Machine-learning estimates, not calculations

compound; functional; interfacial work of separation [J/m2]
tetragonal TaP(001)/hcp Os(0001); ML-predicted r2SCAN+rVV10; 6.12